AlZn₄In₃As₄Se₄ (space group Pbcn) was studied in ML-r2SCAN+rVV10 shifted to the HSE06 gap, where its predicted onset above band gap equals 0.13 eV.

CsK₃Mn₂O₅ (space group Cm) was studied in ML-r2SCAN shifted to the HSE06 gap, where its predicted onset above band gap equals 0.07 eV.

Within ML-r2SCAN shifted to the HSE06 gap, Sr2PbTi3O9 (space group Fmm2) is found to have a predicted onset above band gap of 0.52 eV.

BiMnScO₆ (space group P4₂nm) was studied in ML-r2SCAN shifted to the HSE06 gap, where its predicted onset above band gap equals 0.46 eV.

Within ML-r2SCAN shifted to the HSE06 gap, HgP₂ (space group P4₃2₁2) is found to have a predicted onset above band gap of 0.16 eV.

Within ML-r2SCAN shifted to the HSE06 gap with spin–orbit coupling, SrYbAlCBr₃N₂ (space group Cm) is found to have a predicted onset above band gap of 0.13 eV.

Within ML-r2SCAN+rVV10 shifted to the HSE06 gap, Rb₂GdYTe₄ (space group Pbcn) is found to have a predicted onset above band gap of 0.41 eV.

Within ML-r2SCAN+rVV10 shifted to the HSE06 gap, Sc2Te2Se (space group I41md) is found to have a predicted onset above band gap of 0.73 eV.

Ba₂SnP₂I₂ (space group P2₁/m) was studied in ML-r2SCAN+rVV10 shifted to the HSE06 gap, where its predicted onset above band gap equals 0.31 eV.

SrMnI₄ (space group C2/m) was studied in ML-r2SCAN+rVV10 shifted to the HSE06 gap, where its predicted onset above band gap equals 0.44 eV.

Within ML-r2SCAN+rVV10 shifted to the HSE06 gap, Rb₃V₂US₆ (space group P1) is found to have a predicted onset above band gap of 0.02 eV.

Within ML-r2SCAN shifted to the HSE06 gap, ZrGdF7 (space group P21/c) is found to have a predicted onset above band gap of 0.08 eV.

CaMnNI (space group Pmmn) was studied in ML-r2SCAN shifted to the HSE06 gap, where its predicted onset above band gap equals 0.16 eV.

Within ML-r2SCAN+rVV10 shifted to the HSE06 gap, Cs3La3CeO8 (space group R-3m) is found to have a predicted onset above band gap of 0.36 eV.

Ca₃AlAs₃ (space group P1̄) was studied in ML-r2SCAN+rVV10 shifted to the HSE06 gap, where its predicted onset above band gap equals 0.32 eV.

DyAl2PBr6 (space group P2/c) was studied in ML-r2SCAN+rVV10 shifted to the HSE06 gap (remark: 4f levels left out), where its predicted onset above band gap equals 0.11 eV.